Estimates, from a fitted model

Columns: ML-estimated bulk modulus [GPa]; ML-estimated Debye temperature [K]; ML-estimated enthalpy of formation from the elements [eV/atom]
Pr2SbO8 110 370 -2.4
Nb0.05Zr0.95B2 238 910 -1.1
MnSi(ONa)6 61 440 -2.2
Fe2ZrO4 146 440 -2.4
LiZn0.55Ge0.45 50 390 -0.36
Fd-3m Ti4Zn2O 153 430 -1.0
Ba0.97Ti0.52Si1.1Ge0.4O5 94 450 -3.1
EuMnTc3Br21 11.2 120 -0.74